Estimated by a model fitted to DFT

With surrogate r2SCAN+rVV10, we obtain for P-3m1 CaI2(0001) on I-42d AgAlTe2(101) a work per unit area to separate the interface into two free surfaces of 0.17 J/m2. With surrogate r2SCAN+rVV10, we obtain for Bi(0001) [R$\bar{3}$m] on top of BaMg$_{2}$P$_{2}$(0001) [P$\bar{3}$m1] (remark: this method failed a lab check: work of separation) a work per unit area to separate the interface into two free surfaces of 0.54 J/m2.